These calculated values have been blurred a little, so none is exact.

In approximate HSE06, the energy to transfer the dopant from the In₀.₅Ga₀.₅As interior to the interface associated with the S-for-As or S-for-P substitution at the heterointerface of In₀.₅Ga₀.₅As on (001)-oriented InP (2D concentration of 1.43×10¹⁴ atoms per cm²) is -0.09 eV.
The approximate r²SCAN prediction for the solute segregation energy ΔE_seg referenced to a bulk-like site in Ge of substitutional Sn on Ge or Si sites at the Ge/Si(111) interface (2D concentration of 0.65×10¹⁴ atoms per cm²) is -0.1 eV.
Property: energy to transfer the dopant from the GaN interior to the interface; system: the Si-for-Al or Si-for-Ga substitution at the heterointerface of AlN on (0001)-oriented GaN (2D concentration of 2.85×10¹⁴ atoms per cm²); approximate r²SCAN value: about 0.2 eV.
Turning to N_Ge or N_Si at the Ge/Si₀.₂₅Ge₀.₇₅(001) heterointerface (2D concentration of 1.59×10¹⁴ atoms per cm²) (remark: another sort of site lies lower; the alloy is an ordered stand-in), the approximate r²SCAN energy to transfer the dopant from the Si₀.₂₅Ge₀.₇₅ interior to the interface amounts to 0.02 eV.
For an interfacial Mg impurity occupying the Al, Ga or In site in the In₀.₅Al₀.₅As-on-In₀.₅Ga₀.₅As(001) heterostructure (2D concentration of 1.44×10¹⁴ atoms per cm²), the energy to transfer the dopant from the In₀.₅Al₀.₅As interior to the interface expected from approximate r²SCAN is about -0.07 eV.
Using approximate HSE06, we find that the energy to transfer the dopant from the In₀.₅Ga₀.₅As interior to the interface for an interfacial Sn impurity occupying the Al, Ga or In site in the In₀.₅Al₀.₅As-on-In₀.₅Ga₀.₅As(001) heterostructure (2D concentration of 1.44×10¹⁴ atoms per cm²) is about 0.0 eV.
With exchange and correlation described by approximate r²SCAN, the energy to transfer the dopant from the In₀.₅Ga₀.₅As interior to the interface for an interfacial Ge impurity occupying the Al, Ga or In site in the In₀.₅Al₀.₅As-on-In₀.₅Ga₀.₅As(001) heterostructure (2D concentration of 1.44×10¹⁴ atoms per cm²) is about 0.1 eV.
We report the approximate HSE06 energy to transfer the dopant from the GaAs interior to the interface for the Ge-for-Ga or Ge-for-In substitution at the heterointerface of In₀.₂₅Ga₀.₇₅As on (001)-oriented GaAs (2D concentration of 1.56×10¹⁴ atoms per cm²) as about -0.08 eV.
For the energy to transfer the dopant from the In₀.₅Al₀.₅As interior to the interface of the B-for-Al or B-for-In substitution at the heterointerface of In₀.₅Al₀.₅As on (001)-oriented InP (2D concentration of 1.43×10¹⁴ atoms per cm²), approximate r²SCAN yields -0.2 eV.
For the copper interstitial defect at the interface formed by Si₀.₇₅Ge₀.₂₅ on the (110) face of silicon (2D concentration of 1.19×10¹⁴ atoms per cm²) (remark: the alloy is an ordered stand-in), approximate r²SCAN gives the energy to transfer the dopant from the Si₀.₇₅Ge₀.₂₅ interior to the interface as about -0.11 eV.
Result for Cu_i at the Al₀.₂₅Ga₀.₇₅As/GaAs(001) heterointerface (2D concentration of 1.56×10¹⁴ atoms per cm²), approximate r²SCAN level, energy to transfer the dopant from the Al₀.₂₅Ga₀.₇₅As interior to the interface: about 0.02 eV.
Method: approximate r²SCAN; property: solute segregation energy ΔE_seg referenced to a bulk-like site in Si; structure: interstitial O at the Si/Si₀.₇₅Ge₀.₂₅(001) interface (2D concentration of 1.66×10¹⁴ atoms per cm²) (remark: the alloy is an ordered stand-in; a nearly equal site gives another shift); value: about -0.03 eV.
Entry for lead substituted for germanium or silicon at the interface of Si₀.₇₅Ge₀.₂₅ grown on Si(001) (2D concentration of 0.84×10¹⁴ atoms per cm²) (remark: the alloy is an ordered stand-in): approximate r²SCAN solute segregation energy ΔE_seg referenced to a bulk-like site in Si = 0.01 eV.
We report the approximate r²SCAN energy to transfer the dopant from the GaAs interior to the interface for the Cd-for-Ga or Cd-for-In substitution at the heterointerface of In₀.₅Ga₀.₅P on (001)-oriented GaAs (2D concentration of 0.78×10¹⁴ atoms per cm²) as -0.11 eV.
The approximate r²SCAN number for the solute segregation energy ΔE_seg referenced to a bulk-like site in Si of Bi in place of Ge or Si at the interface of Ge on Si(111) (1.95×10¹⁴ per cm²) is about 0.05 eV.
Based on approximate r²SCAN, the solute segregation energy ΔE_seg referenced to a bulk-like site in Ge for Zn_Ge or Zn_Si at the Ge/Si₀.₂₅Ge₀.₇₅(001) heterointerface (2D concentration of 0.79×10¹⁴ atoms per cm²) (remark: the alloy is an ordered stand-in) is estimated at about 0.1 eV.
